{"formula": "Hf3Sc deposited on a-Al2O3", "xc": "ML-DFT-r2SCAN", "remark": "a learned potential made the glass; this method failed a lab check", "effective work function [eV]": 3.57}
{"formula": "TiLu deposited on a-HfSiO4", "xc": "ML-DFT-r2SCAN", "remark": "a learned potential made the glass; this method failed a lab check", "effective work function [eV]": 3.70}
{"formula": "Sn3Ta deposited on a-HfSiO4", "xc": "ML-DFT-r2SCAN", "remark": "a learned potential made the glass; this method failed a lab check", "effective work function [eV]": 4.51}
{"formula": "crystalline HfTaC2 deposited on a-HfO2", "xc": "ML-DFT-r2SCAN", "remark": "a learned potential made the glass; this method failed a lab check", "effective work function [eV]": 3.87}
{"formula": "crystalline TaZrN2 on amorphous Al2O3", "xc": "ML-DFT-r2SCAN", "remark": "a learned potential made the glass; this method failed a lab check", "effective work function [eV]": 4.53}
{"formula": "Au3La on amorphous Al2O3", "xc": "ML-DFT-r2SCAN", "remark": "a learned potential made the glass; this method failed a lab check", "effective work function [eV]": 3.77}
{"formula": "crystalline Mo3Mg deposited on a-HfO2, with 2 O/nm² at the interface", "xc": "ML-DFT-r2SCAN", "remark": "a learned potential made the glass; this method failed a lab check", "effective work function [eV]": 3.91}
{"formula": "CoRu deposited on a-ZrO2", "xc": "ML-DFT-r2SCAN", "remark": "a learned potential made the glass; this method failed a lab check", "effective work function [eV]": 4.48}
{"formula": "crystalline Ta3NbC4 deposited on a-HfO2, with 4.5 O/nm² at the interface", "xc": "ML-DFT-r2SCAN", "remark": "a learned potential made the glass; this method failed a lab check", "effective work function [eV]": 4.03}
{"formula": "largely disordered AlAu deposited on a-HfO2", "xc": "ML-DFT-r2SCAN", "remark": "a learned potential made the glass; this method failed a lab check", "effective work function [eV]": 3.64}
{"formula": "Ta3Ti deposited on a-HfO2", "xc": "ML-DFT-r2SCAN", "remark": "a learned potential made the glass; this method failed a lab check", "effective work function [eV]": 3.67}
{"formula": "Pd3V deposited on a-HfSiO4", "xc": "ML-DFT-r2SCAN", "remark": "a learned potential made the glass; this method failed a lab check", "effective work function [eV]": 4.71}
{"formula": "Rh3Be deposited on a-ZrO2", "xc": "ML-DFT-r2SCAN", "remark": "a learned potential made the glass; this method failed a lab check", "effective work function [eV]": 4.57}
{"formula": "AlY deposited on a-SiO2", "xc": "ML-DFT-r2SCAN", "remark": "a learned potential made the glass; this method failed a lab check", "effective work function [eV]": 3.28}
{"formula": "CaW on amorphous HfSiO4", "xc": "ML-DFT-r2SCAN", "remark": "a learned potential made the glass; this method failed a lab check", "effective work function [eV]": 3.69}
{"formula": "Ba3Ta deposited on a-ZrO2", "xc": "ML-DFT-r2SCAN", "remark": "a learned potential made the glass; this method failed a lab check", "effective work function [eV]": 3.54}
{"formula": "crystalline Cr3Hf on amorphous Al2O3 with 7 O/nm² between them", "xc": "ML-DFT-r2SCAN", "remark": "a learned potential made the glass; this method failed a lab check", "effective work function [eV]": 3.94}
{"formula": "BaPd on amorphous Al2O3", "xc": "ML-DFT-r2SCAN", "remark": "a learned potential made the glass; this method failed a lab check", "effective work function [eV]": 3.28}
{"formula": "Bi3Sr deposited on a-Al2O3", "xc": "ML-DFT-r2SCAN", "remark": "a learned potential made the glass; this method failed a lab check", "effective work function [eV]": 3.58}
{"formula": "crystalline Ir3HfC4 deposited on a-HfO2, with 7 O/nm² at the interface", "xc": "ML-DFT-r2SCAN", "remark": "a learned potential made the glass; this method failed a lab check", "effective work function [eV]": 4.44}
{"formula": "AlTi deposited on a-SiO2", "xc": "ML-DFT-r2SCAN", "remark": "a learned potential made the glass; this method failed a lab check", "effective work function [eV]": 4.00}
{"formula": "TaHf deposited on a-Al2O3", "xc": "ML-DFT-r2SCAN", "remark": "a learned potential made the glass; this method failed a lab check", "effective work function [eV]": 3.70}
{"formula": "MoBe on amorphous HfSiO4", "xc": "ML-DFT-r2SCAN", "remark": "a learned potential made the glass; this method failed a lab check", "effective work function [eV]": 4.12}
{"formula": "crystalline Ta3ZrN4 deposited on a-ZrO2, with 2 O/nm² at the interface", "xc": "ML-DFT-r2SCAN", "remark": "a learned potential made the glass; this method failed a lab check", "effective work function [eV]": 3.98}